Fe2MoO6 (Cmce) / ML-r²SCAN shifted to the HSE06 gap / predicted absorption onset energy minus bandgap 0.341 eV
Ag2RuF6 (P4/mnc, No. 128) / ML-r²SCAN shifted to the HSE06 gap / predicted absorption onset energy minus bandgap 0.095 eV
GeNb(PO4)3 (R3c, No. 161) / ML-r²SCAN shifted to the HSE06 gap / predicted absorption onset energy minus bandgap 0.130 eV
C15H14N2OSe (P-1) / ML-r²SCAN+rVV10 shifted to the HSE06 gap / predicted absorption onset energy minus bandgap 0.064 eV
Sr4OCl6 (P6_3mc, No. 186) / ML-r²SCAN+rVV10 shifted to the HSE06 gap / predicted absorption onset energy minus bandgap 0.113 eV
Ca2ScAg4BiSe7 (R32, No. 155) / ML-r²SCAN+rVV10 shifted to the HSE06 gap / predicted absorption onset energy minus bandgap 0.539 eV
Mg2PtO3 (Immm, No. 71) / ML-r²SCAN shifted to the HSE06 gap / predicted absorption onset energy minus bandgap 0.917 eV
AgYMgS3 (Cmcm, No. 63) / ML-r²SCAN+rVV10 shifted to the HSE06 gap / predicted absorption onset energy minus bandgap 0.373 eV
HfCuNiF8 (I422, No. 97) / ML-r²SCAN+U shifted to the HSE06 gap / predicted absorption onset energy minus bandgap 0.093 eV
SnOBr2 (P21) / ML-r²SCAN shifted to the HSE06 gap / predicted absorption onset energy minus bandgap 0.098 eV
NaNH2 (I-4, No. 82) / ML-r²SCAN shifted to the HSE06 gap / predicted absorption onset energy minus bandgap 0.101 eV
Mg3ZnCl8 (R-3m, No. 166) / ML-r²SCAN+rVV10 shifted to the HSE06 gap / predicted absorption onset energy minus bandgap 0.237 eV